crystal	method	remark	φ_Bn [eV]
ZrSi/InAs(110) Schottky contact	ML-r²SCAN with HSE06 band edges	this method failed a lab check	-0.46
Sb/AlGaN₂(000-1) Schottky contact	ML-r²SCAN with HSE06 band edges	this method failed a lab check	1.95
HfSn/O-terminated diamond(111) Schottky contact	ML-r²SCAN with HSE06 band edges	this method failed a lab check	3.27
BeCo/SiGe(110) Schottky contact	ML-r²SCAN with HSE06 band edges	this method failed a lab check	0.65